Estimates for ideal, clean interfaces

Formula; Functional; Remark; Work of separation [J/m^2]
tetragonal Nb₄O₅(100)/cubic YP(100); surrogate r2SCAN+rVV10; -; 2.05
cubic HfMo₂(111)/trigonal CaMg₂Sb₂(0001); surrogate r2SCAN+rVV10; this method failed a lab check: work of separation; 2.44
P63mc CdS(0001)A on P63/mmc BN(0001); surrogate r2SCAN+rVV10; -; 0.29
Pnma NdRhO3(001) on P-62m SrP(10-10); surrogate r2SCAN+rVV10; -; 2.37
cubic ZnCr₂O₄(100)/orthorhombic BaTiO₃(100); surrogate r2SCAN+rVV10; -; 1.98
cubic MgAg(110)/monoclinic V₂O₅(001); surrogate r2SCAN+rVV10; this method failed a lab check: work of separation; 2.12
cubic LaPb₃(110)/cubic ScPdSb(110); surrogate r2SCAN+rVV10; this method failed a lab check: work of separation; 1.53
orthorhombic ZrPtGe(001)/cubic Na(110); surrogate r2SCAN+rVV10; -; 1.54
P4/mmm MnPd(110) on Pmmn Cu3Sn(100); surrogate r2SCAN+rVV10; -; 2.71
cubic Ir₂P(110)/cubic V₃Si(110); surrogate r2SCAN+rVV10; -; 5.33
Si₃N₄(101̄0) (α-silicon nitride type)–Ir(111) interface; surrogate r2SCAN+rVV10; this method failed its lab check; 2.59
orthorhombic ZrPtGe(100)/tetragonal Ta₂Si(101); surrogate r2SCAN+rVV10; -; 3.69
orthorhombic AlInN₂(010) [wurtzite (10-10)]/monoclinic LaVO₄(010); surrogate r2SCAN+rVV10; -; 0.95
tetragonal CaWO₄(001)/triclinic HfZrO₄(001) [baddeleyite (001)]; surrogate r2SCAN+rVV10; -; 2.35
Fddd TiSi2(111) on Pnma PtGe(001); surrogate r2SCAN+rVV10; -; 2.24
W(110) [Im3̄m]/monoclinic La₂SiO₅(100); surrogate r2SCAN+rVV10; this method failed a lab check: work of separation; 1.35